# Predictions of a model fitted to DFT for possibly hypothetical materials (not simulated directly)

amorphous Sb35Te65
functional: ML-r2SCAN with HSE06's shift
remark: a learned potential made the glass; this method failed a lab check
estimated Tauc gap: 0.6 eV

amorphous Se<sub>51</sub>Si<sub>34</sub>In<sub>15</sub>
functional: ML-r2SCAN with HSE06's shift
remark: a learned potential made the glass; this method failed a lab check
estimated Tauc gap: 1.5 eV

amorphous Ti27Nb26La25W22 oxide
functional: ML-r2SCAN with HSE06's shift
remark: a learned potential made the glass; this method failed a lab check
estimated Tauc gap: 4.2 eV

amorphous Te<sub>70</sub>S<sub>19</sub>Cr<sub>11</sub>
functional: ML-r2SCAN with HSE06's shift
remark: a learned potential made the glass; this method failed a lab check
estimated Tauc gap: 0.6 eV

amorphous SnO<sub>2</sub>-TeO<sub>2</sub>-ZrO<sub>2</sub>-MgO (molar ratio 61:17:12:10)
functional: ML-r2SCAN with HSE06's shift
remark: a learned potential made the glass; this method failed a lab check
estimated Tauc gap: 3.2 eV

amorphous ZrO<sub>2</sub>-Ga<sub>2</sub>O<sub>3</sub> (molar ratio 73.4:26.6)
functional: ML-r2SCAN with HSE06's shift
remark: a learned potential made the glass; this method failed a lab check
estimated Tauc gap: 5.1 eV

amorphous Zr<sub>0.6</sub>Pb<sub>0.4</sub>O<sub>0.87</sub>N<sub>0.49</sub>
functional: ML-r2SCAN with HSE06's shift
remark: a learned potential made the glass; this method failed a lab check
estimated Tauc gap: 2.7 eV

amorphous Te<sub>82</sub>Ge<sub>9</sub>P<sub>9</sub>
functional: ML-r2SCAN with HSE06's shift
remark: a learned potential made the glass; this method failed a lab check
estimated Tauc gap: 0.5 eV

amorphous B<sub>0.62</sub>Y<sub>0.23</sub>Ca<sub>0.15</sub>O<sub>0.61</sub>N<sub>0.54</sub>
functional: ML-r2SCAN with HSE06's shift
remark: a learned potential made the glass; this method failed a lab check
estimated Tauc gap: 4.4 eV

amorphous B<sub>2</sub>O<sub>3</sub>-SiO<sub>2</sub>-SrO (molar ratio 25:43.7:31.2)
functional: ML-r2SCAN with HSE06's shift
remark: a learned potential made the glass; this method failed a lab check
estimated Tauc gap: 6.7 eV

amorphous PbO-Ta<sub>2</sub>O<sub>5</sub>-TeO<sub>2</sub>-SiO<sub>2</sub> (molar ratio 49.7:21.2:19.4:9.7)
functional: ML-r2SCAN with HSE06's shift
remark: a learned potential made the glass; this method failed a lab check
estimated Tauc gap: 3.9 eV

amorphous Sb64B36 oxynitride with 41% N
functional: ML-r2SCAN with HSE06's shift
remark: a learned potential made the glass; this method failed a lab check
estimated Tauc gap: 2.8 eV

amorphous Te<sub>34</sub>Sb<sub>27</sub>Ta<sub>20</sub>Se<sub>19</sub>
functional: ML-r2SCAN with HSE06's shift
remark: a learned potential made the glass; this method failed a lab check
estimated Tauc gap: 1.0 eV

amorphous Si<sub>0.67</sub>Y<sub>0.28</sub>Al<sub>0.05</sub>O<sub>1.36</sub>N<sub>0.32</sub>
functional: ML-r2SCAN with HSE06's shift
remark: a learned potential made the glass; this method failed a lab check
estimated Tauc gap: 5.3 eV

amorphous Te<sub>47</sub>Ga<sub>27</sub>Ge<sub>21</sub>Se<sub>5</sub>
functional: ML-r2SCAN with HSE06's shift
remark: a learned potential made the glass; this method failed a lab check
estimated Tauc gap: 0.8 eV

amorphous Pd44B32Sr24 oxynitride with 39% N
functional: ML-r2SCAN with HSE06's shift
remark: a learned potential made the glass; this method failed a lab check
estimated Tauc gap: 2.9 eV

amorphous Fe61Pb24Bi15 oxide
functional: ML-r2SCAN with HSE06's shift
remark: a learned potential made the glass; this method failed a lab check
estimated Tauc gap: 3.3 eV

amorphous HfO<sub>2</sub>-SiO<sub>2</sub>-La<sub>2</sub>O<sub>3</sub> (molar ratio 44.8:40.2:14.9)
functional: ML-r2SCAN with HSE06's shift
remark: a learned potential made the glass; this method failed a lab check
estimated Tauc gap: 6.0 eV

amorphous Ta<sub>2</sub>O<sub>5</sub>-GeO<sub>2</sub>-SnO<sub>2</sub> (molar ratio 48.1:29.6:22.2)
functional: ML-r2SCAN with HSE06's shift
remark: a learned potential made the glass; this method failed a lab check
estimated Tauc gap: 4.6 eV

amorphous Nb16Te74S10
functional: ML-r2SCAN with HSE06's shift
remark: a learned potential made the glass; this method failed a lab check
estimated Tauc gap: 0.7 eV

amorphous ZrO<sub>2</sub>-SrO-La<sub>2</sub>O<sub>3</sub> (molar ratio 57.5:32:10.5)
functional: ML-r2SCAN with HSE06's shift
remark: a learned potential made the glass; this method failed a lab check
estimated Tauc gap: 5.2 eV

amorphous Ge12Se78Ta10
functional: ML-r2SCAN with HSE06's shift
remark: a learned potential made the glass; this method failed a lab check
estimated Tauc gap: 1.6 eV

amorphous Se<sub>83</sub>In<sub>12</sub>Sb<sub>5</sub>
functional: ML-r2SCAN with HSE06's shift
remark: a learned potential made the glass; this method failed a lab check
estimated Tauc gap: 1.2 eV

amorphous Ge21As15Te64
functional: ML-r2SCAN with HSE06's shift
remark: a learned potential made the glass; this method failed a lab check
estimated Tauc gap: 0.6 eV